the Pt(111)/CrB-type YSi(010) interface was studied in ML-r²SCAN+rVV10 (remark: this method failed a lab check), where its interfacial cleavage energy equals 3.96 J/m2.

The point defect S_Cu in CuLiPS4 (Pna2_1, no. 33) was studied in ML-HSE06 hybrid DFT (remark: further charges may be stable), where its acceptor ionization energy (0/−) equals 1.14 eV.

B6AsP5 (010) (C222, no. 21) was studied in ML-r²SCAN+rVV10, where its IP equals 5.49 eV.

Within ML-r²SCAN+rVV10, Y0.63Hf0.37O1.69 glass (remark: a learned potential made the glass) is found to have a formation energy per atom of -3.77 eV atom⁻¹.

Within ML-r²SCAN with HSE06 band edges, Zr3In on GaAs(001) (remark: this method failed a lab check) is found to have a Φ_Bn of 0.42 eV.

Within ML-r²SCAN+rVV10, TaYSb3F23 (C2/c, no. 15) is found to have an effective hole mass of 37 m_e.

Within ML-HSE06 hybrid DFT, the point defect Al_Ge in GeSeS (P2_1/c, no. 14) (remark: further charges may be stable) is found to have an acceptor ionization energy (0/−) of 0.58 eV.

Within ML-r2SCAN meta-GGA, Ge0.77Al0.23Ox glass (remark: a learned potential made the glass) is found to have a static dielectric constant of 6.42.

Ca6Al2Sn2S2O19 (Imm2) was studied in ML-r²SCANh, where its ion-clamped dielectric constant equals 3.16.

The (201) face of Cu-Mg compound Cu9Mg (Cmmm, no. 65) was studied in an ML model of the study of adsorption in HSE06+D4 (starting from r²SCAN's structures), where its ΔE_ads(CO) at the HSE06-D4 level equals -1.04 eV.

Within ML-r²SCAN+rVV10, the Os(0001)/Al-ended γ-LiAlO2-type LiAlO2(101) interface (remark: this method failed a lab check) is found to have an interfacial cleavage energy of 1.76 J/m2.

Within ML-r2SCAN meta-GGA, an amorphous SiO2/HfO2 stack with an oxide layer whose cations are 75% carbon and 25% germanium (remark: a learned potential made the glass; this method failed a lab check; the HfO2 is largely crystalline) is found to have a shift in threshold voltage of -0.465 V.

Within ML-r²SCAN+rVV10, Y3AsTe2 (103) (I4/mmm, no. 139) is found to have a workfunction of 3.09 eV.

Within ML-r²SCAN+rVV10, amorphous Si73Ba27 oxynitride with 50% N (remark: a learned potential made the glass) is found to have a dens. of 3.71 g cm⁻³.

Within ML-HSE06 hybrid DFT, Y2NiGa8 (P63) is found to have an estimated E_gap of 0.00 eV.

Within ML-r²SCAN+rVV10, zirconium hafnium silicon oxynitride glass (Zr0.56Hf0.4Si0.04O1.217N0.522) (remark: a learned potential made the glass) is found to have a dens. of 7.23 g cm⁻³.